* Bi(0001)/Ta₂O₅(111) interface: ML-r2SCAN+rVV10 with HSE06 band edges Schottky barrier Φ_n 1.08 eV
* Nb(110)/MgF₂(101) interface: ML-r2SCAN+rVV10 with HSE06 band edges Schottky barrier Φ_n 2.70 eV
* Zn(0001)/corundum-structured Al₂O₃(11−20) interface: ML-r2SCAN+rVV10 with HSE06 band edges Schottky barrier Φ_n 2.57 eV
* AgMg(110) on MgAl2O4(001) (spinel structure): ML-r2SCAN+rVV10 with HSE06 band edges Schottky barrier Φ_n 2.50 eV
* In(101)/La₂SiO₅(100) interface: ML-r2SCAN+rVV10 with HSE06 band edges Schottky barrier Φ_n 2.25 eV
* Zn(0001)/NaTaO₃(001) interface: ML-r2SCAN+rVV10 with HSE06 band edges Schottky barrier Φ_n 0.13 eV
* Na(110)/MgF₂(110) interface: ML-r2SCAN+rVV10 with HSE06 band edges Schottky barrier Φ_n 1.47 eV
* Au(001)/Li₂O(111) interface: ML-r2SCAN+rVV10 with HSE06 band edges Schottky barrier Φ_n 5.16 eV